Zr₄CoGa₃ [Pmm2, #25] | ML-PBEsol | bulk modulus: 125 GPa
K₂Li₄Th₃Cl₁₈ [Cm, #8] | ML-r²SCAN+rVV10 | bulk modulus: 18.9 GPa